Surrogate-model predictions

[surrogate HSE06] cubic BN, nearest-neighbor pair of a Cu interstitial and Si replacing a B atom (remark: shallow levels aren't counted): transition level above valence band (+2/0) = 3.64 eV
[estimated HSE06] α-Al2O3, Ag occupying one Al site next to one S atom in place of a host O atom (remark: shallow levels aren't counted): E(+2/0) − E_VBM = 1.84 eV
[ML-estimated HSE06] monoclinic Ga2O3, B on Ga's site next to Be on Ga's site (remark: shallow levels aren't counted): transition level above valence band (+2/+1) = 0.41 eV
[ML-estimated HSE06] 4H-SiC, nearest-neighbor pair of Be at a C site and Au in place of one C atom (remark: shallow levels aren't counted): ε(-1/-2) referenced to the valence band edge = 2.02 eV
[surrogate HSE06] m-HfO2, Fe_Hf-Na_i pair (remark: shallow levels aren't counted): transition level for +1/0 relative to the VBM = 0.82 eV
[ML-predicted HSE06] α-quartz SiO2 [P3221], Mg on Si's site next to Sc on Si's site (remark: shallow levels aren't counted): ε(+1/0) referenced to the valence band edge = 0.46 eV
[ML-estimated HSE06] cubic BAs [F-43m], complex of P substituting for B and substitutional Y on the B site at nearest-neighbour separation (remark: shallow levels aren't counted): thermodynamic charge transition level (+1/0) from the valence band = 1.27 eV
[surrogate HSE06] monoclinic ZrO2, scandium at a zirconium site paired with silicon substituting for oxygen (remark: shallow levels aren't counted): ε(-1/-2) − E_V = 3.58 eV
[ML-estimated HSE06] Si-I, Pd substituting for Si and Pd on the Si sublattice side by side (remark: shallow levels aren't counted): transition level above valence band (0/-1) = 0.88 eV
[surrogate HSE06] 2H-WS2 [P63/mmc], Mo-on-W substitution directly beside the Li_W substitutional defect (remark: shallow levels aren't counted): 0/-1 level, VBM-referenced = 0.24 eV
[ML-HSE06] HfZrO4 [Pc], Co_i interstitial beside phosphorus substituting for hafnium, an ordered alloy (remark: shallow levels aren't counted): location of ε(+3/+2) above the valence band edge = 2.53 eV
[surrogate HSE06] Cu2O [Pn-3m], Nb in place of one Cu atom next to an Y atom occupying a Cu site (remark: shallow levels aren't counted): position of the +3/+2 level above the VBM = 0.4 eV
[surrogate HSE06] wurtzite AlN [P63mc], complex of iron replacing an aluminum atom and an iodine atom occupying a nitrogen site (remark: shallow levels aren't counted): transition level above valence band (+1/0) = 4.82 eV
[ML-HSE06] wurtzite ZnO, Al on Zn's site next to interstitial Ni (remark: shallow levels aren't counted): ε(+2/+1) referenced to the valence band edge = 1.67 eV
[estimated HSE06] rutile TiO2, single Ni interstitial immediately neighbouring the N-on-O substitution (remark: shallow levels aren't counted): (+1/0) level measured from the valence band maximum = 1.94 eV
[ML-predicted HSE06] ceria (CeO2), Si on the O sublattice with a single Se atom replacing O as its nearest neighbour (remark: shallow levels aren't counted): location of ε(0/-1) above the valence band edge = 3.03 eV
[ML-HSE06] bixbyite Y2O3, Cd on Y's site next to Hf on Y's site (remark: shallow levels aren't counted): 0/-2 charge-state transition energy above the VBM = 5.25 eV
[ML-estimated HSE06] fluorite CaF2, one N atom in place of a host F atom paired with one Al atom in place of a host Ca atom at nearest-neighbour distance (remark: shallow levels aren't counted): transition level for 0/-1 relative to the VBM = 4.53 eV
[estimated HSE06] wurtzite GaN [P63mc], F_N-N_Ga complex (remark: shallow levels aren't counted): +1/0 level relative to the VBM = 2.66 eV